Estimates, from a fitted model

Columns: ML-estimated modulus of compression [GPa]; ML-estimated formation energy [eV/atom]; ML-estimated shear modulus [GPa]; ML-estimated Debye temperature [K]
Zn0.9Be0.1Te: 53 -0.59 24.8 231
La2MgO4: 128 -3.5 74 452
AuLa4RbO8: 105 -3.0 49.5 333
PbZnO3: 155 -1.3 44.0 313
Tl0.05Al0.95: 75 0.00 28.4 384
CsP2: 13.8 -0.54 7.2 158
Mo2Os: 313 0.03 122 395
Cu6Ge5: 107 -0.02 45.2 335
rhombohedral C5O8 (R-3m, rhombohedral): 11.9 -1.0 6.9 260
Ba2Y0.9Gd0.1Cu3O6.85: 111 -2.2 62 395
Al1.98Cr0.02Hg3F8: 52 -2.7 24.0 243
Zr3Lu4GeO14: 186 -3.6 90 484
EuLiGe3: 47.9 -0.51 26.7 252
V2BiLiO7: 61 -2.2 30.0 333
GaV2: 151 -0.21 88 469
CeS0.46O1.54: 128 -3.4 56 382
Nb6ZrSi2B2: 202 -0.70 134 519
Be0.99Hg0.01Te: 65 -0.47 39.8 327
Ba3Fe(CN)3: 47.9 -0.64 20.9 242
Al4Sc2La: 76 -0.53 48.5 410
FeSiN1.84H0.16Yb0.02O0.03: 164 -0.8 80 616
Mn2KN2: 63 -0.42 37.0 368
Cs3IrBr6 (P-31c): 13.4 -1.5 5.8 109
MnSbSe3: 33.9 -0.48 16.9 182